Ge/ZnS<sub>0.4375</sub>Te<sub>0.5625</sub> interface (substrate: GaAs(001)) by ML-HSE06 + SOC (remark: this method failed a lab check) → valence band offset of Ge with respect to ZnS<sub>0.4375</sub>Te<sub>0.5625</sub> 0.88 eV
Sc<sub>6</sub>Zr<sub>21</sub>C<sub>26</sub> [Fm-3m, no. 225] by ML-r²SCAN, quasi-harmonic to first order → r²SCAN orientation-averaged coefficient of linear thermal expansion at 300 K 6.2 ppm/K
Cs<sub>4</sub>PdP<sub>2</sub>S<sub>8</sub> [C2/m, no. 12] by ML-HSE06 → ion-clamped dielectric constant 3.67
PbGeTiO<sub>6</sub> [P312, no. 149] by ML-HSE06 → estimated energy band gap 2.49 eV
La<sub>5</sub>Zn<sub>17</sub>In<sub>2</sub>Au<sub>4</sub> [C2/m, no. 12] by ML-r2SCAN → bulk modulus B 80 GPa
non-crystalline Si-B-Zr-O-N (cation ratio Si:B:Zr = 48:37:15, N/(N+O) = 0.44) by ML-r²SCAN+rVV10 (remark: a learned potential made the glass) → material density 2.92 g/cm³
SrSn<sub>2</sub>As<sub>2</sub>(0001) contact to HfS<sub>2</sub>(0001) by ML-r²SCAN+rVV10 with HSE06 band edges (remark: this method failed a lab check) → n-type barrier height 0.19 eV
cubic GaN(110) covered by AlInP<sub>2</sub>(100) [zincblende (110)], fit 3 by ML-r²SCAN+rVV10 with HSE06 band edges → valence band offset of AlInP<sub>2</sub> with respect to GaN 1.23 eV
(NH3OH)2Ge4O4N10·H2O [P21] by ML-HSE06 → estimated energy band gap 5.08 eV
non-crystalline Ag–Si–S (21 at.% Ag, 24 at.% Si and 55 at.% S) by ML-r²SCAN+rVV10 (remark: a learned potential made the glass) → energy of formation -0.45 eV atom⁻¹
Hf<sub>8</sub>Co<sub>2</sub>Si<sub>3</sub>C [Cm, no. 8], (112) slab by ML-RPBE → E<sub>ads</sub>(N) from RPBE -2.39 eV
Y<sub>6</sub>Rh<sub>2</sub>Bi [Immm, no. 71] by ML-r2SCAN → Drude plasma energy ħΩ_p 1.54 eV
In<sub>2</sub>B<sub>4</sub>P<sub>2</sub>PtO<sub>15</sub> [P-1, no. 2] by ML-r2SCAN → ion-clamped dielectric constant 3.28
Ce(001) on B-ended HfB2(0001) (aluminium diboride structure) by ML-r²SCAN+rVV10 (remark: this method failed a lab check) → ideal work of separation 5.22 J/m²
Cs2Ca2HfNb2O10 [P21/c], (011) surface by ML-r2SCAN → E<sub>surf</sub> 0.68 J/m²
Ni(001) on LiCl(001) (rock salt structure) by ML-r²SCAN+rVV10 with HSE06 band edges → n-type barrier height 3.56 eV
a-ZrPd (atomic ratio Zr:Pd = 75:25) by ML-r2SCAN (remark: a learned potential made the glass; the modulus is about 15% above a fully relaxed glass's) → elastic modulus 70 GPa
stack of two TiTeS monolayers by ML-r²SCAN+rVV10 (remark: this method failed a lab check) → W<sub>sep</sub> 0.319 J/m²
Mn<sub>2</sub>Zn<sub>3</sub>Si<sub>2</sub> [C2/m, no. 12], (11-2) slab by ML-r2SCAN → work function 4.45 eV
non-crystalline InZnGaSiO<sub>x</sub> (In:Zn:Ga:Si = 58:29:10:3) by ML-r²SCAN+rVV10 (remark: a learned potential made the glass) → material density 6.30 g/cm³
NiP<sub>2</sub>O<sub>7</sub> [P2<sub>1</sub>, no. 4], (101) slab by ML-r²SCAN+U+rVV10 → ionization energy 8.46 eV
Rb4Cs2Zr2Se2BrClF8 [P4mm] by ML-r2SCAN → estimated energy band gap 3.72 eV
InP(110) covered by InNbO<sub>4</sub>(110) by ML-r²SCAN+rVV10 with HSE06 band edges → valence band offset of InNbO<sub>4</sub> with respect to InP -2.61 eV
NiTiTeO6 [P-31c] by ML-HSE06 → ion-clamped dielectric constant 4.38
amorphous Te88Si12 oxide by ML-r2SCAN (remark: a learned potential made the glass) → static dielectric constant 20.2
InAlAs<sub>2</sub> covered by a-Ca<sub>0.6</sub>In<sub>0.4</sub>O<sub>1.2</sub> by ML-r²SCAN with hybrid band edges (remark: a learned potential made the glass; this method failed a lab check) → conduction band offset of Ca<sub>0.6</sub>In<sub>0.4</sub>O<sub>1.2</sub> with respect to InAlAs<sub>2</sub> 0.02 eV
Li4Ca3Sn2N6 [C2/m], (20-1) surface by ML-r2SCAN → ionization energy 3.50 eV
Rb<sub>3</sub>ScTe<sub>3</sub> [C2/m, no. 12], (001) slab, from the bulk band edges by ML-HSE06 → ionization energy 4.34 eV
R3m InSe(0001) on F-43m LiAlGe(110), fit 2 by ML-r²SCAN+rVV10 with HSE06 band edges → valence band offset of InSe with respect to LiAlGe -1.21 eV
non-crystalline Si–As–Se (17 at.% Si, 12 at.% As and 71 at.% Se) by an ML model of a learned potential → mass density ρ<sub>m</sub> 3.58 g/cm³
amorphous Mo94Ge6 oxide by ML-r²SCAN with HSE06's shift (remark: a learned potential made the glass; this method failed a lab check) → estimated E<sub>Tauc</sub> 3.91 eV
Na<sub>2</sub>Gd<sub>2</sub>HfSi<sub>3</sub>O<sub>12</sub> [P2<sub>1</sub>/c, no. 14] by ML-r2SCAN (remark: without LO-TO splitting) → maximum zone-center phonon frequency (no LO-TO splitting) 1074 1/cm